compound & space group & system & functional & phonon frequency below which 90% of the heat is carried [cm^-1] \\
\hline
SrTh4(AsO4)6 & P1, #1 & at 300 kelvin & ML-r²SCAN & 179 \\
RbCaF4 & P21/c, #14 & at 300 kelvin & ML-r2SCAN+U & 212 \\
Cr4Sb2O9 & C2/c & at 300 K & ML-r2SCAN+U & 178 \\
Ba2Cu2ThS5 & C2/m & at 300 K & ML-r2SCAN+rVV10 & 94 \\
MnFeSc2O6 & I212121, #24 & at 300 kelvin & ML-r2SCAN+U & 202 \\
Sr2CoTaO6 & P21/c, #14 & at 300 kelvin & ML-r2SCAN+U & 341 \\
Cu2CdO3 & C2/m, #12 & at 300 kelvin & ML-r2SCAN+U & 177 \\
Ca2GaSbP4 & Pmn21, #31 & at 300 kelvin & ML-r²SCAN & 134 \\